Machine-learning estimates, not calculations

Compound & Theory & Remark & Result \\
\hline
P-3m1 TiSe2(0001) on F-43m BN(110) & estimated r²SCAN+rVV10 & this method failed a lab check: work of separation & work of interfacial separation 0.3 J/m² \\
orthorhombic K$_{2}$PtS$_{2}$ (001)/tetragonal YVO$_{4}$ (100) interface & estimated r²SCAN+rVV10 & - & work of interfacial separation 0.3 J/m² \\
P6/mmm TaB2(10-11) on C2/m TiO(201) & estimated r²SCAN+rVV10 & - & work of interfacial separation 2.5 J/m² \\
Rh (001) in contact with rock salt-type TiC (001) & estimated r²SCAN+rVV10 & this method has passed no lab check, and failed one on pairs that react & work of separation (WoS) 3.8 J/m² \\
cubic YAg (100)/cubic PrN (100) interface & estimated r²SCAN+rVV10 & this method failed a lab check: work of separation & work of interfacial separation 2.2 J/m² \\
orthorhombic CoB (110)/tetragonal HfO$_{2}$ (100) interface & estimated r²SCAN+rVV10 & this method failed a lab check: work of separation & work of interfacial separation 2 J/m² \\
Ag (111) in contact with molybdenum disilicide-type WSi$_{2}$ (110) & estimated r²SCAN+rVV10 & this method has passed no lab check, and failed one on pairs that react & work of separation (WoS) 2.3 J/m² \\
tetragonal Sr$_{4}$P$_{2}$O (101)/rhombohedral KLaTe$_{2}$ (0001) interface & estimated r²SCAN+rVV10 & - & work of interfacial separation 0.7 J/m² \\
Sn (100) in contact with orthorhombic perovskite-type LaInO$_{3}$ (001) & estimated r²SCAN+rVV10 & this method failed a lab check: a work of adhesion's change between two substrates & work of separation (WoS) 0.9 J/m² \\
rhombohedral PtTe (0001)/rhombohedral YOF (0001) interface & estimated r²SCAN+rVV10 & this method failed a lab check: work of separation & work of interfacial separation 0.4 J/m² \\
tetragonal Ni$_{3}$P (110)/cubic SnF$_{3}$ (100) interface & estimated r²SCAN+rVV10 & this method failed a lab check: work of separation & work of interfacial separation 0.5 J/m² \\
Fm-3m Ag(111) on Fm-3m K2S(111) & estimated r²SCAN+rVV10 & this method failed a lab check: work of separation & work of interfacial separation 0.4 J/m² \\
TiSi$_{2}$ (010) [Cmcm]/tetragonal Mo$_{5}$Si$_{3}$ (100) interface & estimated r²SCAN+rVV10 & - & work of interfacial separation 5.1 J/m² \\
hexagonal MoP (0001)/hexagonal La$_{10}$Si$_{8}$O$_{3}$ (10$\bar{1}$0) interface & estimated r²SCAN+rVV10 & - & work of interfacial separation 3.2 J/m² \\
tetragonal TiAl (101)/rhombohedral AlF$_{3}$ (01$\bar{1}$2) interface & estimated r²SCAN+rVV10 & this method failed a lab check: work of separation & work of interfacial separation 0.8 J/m² \\
tetragonal TiH$_{2}$ (101)/cubic Ni (111) interface & estimated r²SCAN+rVV10 & - & work of interfacial separation 3.5 J/m² \\